Estimated by a model fitted to DFT

With ML-estimated r2SCAN+rVV10, we obtain for the Sr-terminated orthorhombic perovskite-type SrHfO$_{3}$(101)–Al(111) interface (remark: this method failed a lab check: a work of adhesion's change between two substrates) a work of separation W$_{sep}$ of 1.19 J m-2.
Calculations on the antifluorite-type Na$_{2}$O(110)–Rh(111) interface with ML-estimated r2SCAN+rVV10 (remark: this method failed a lab check: a work of adhesion's change between two substrates) yield a work of separation W$_{sep}$ of 1.42 J m-2.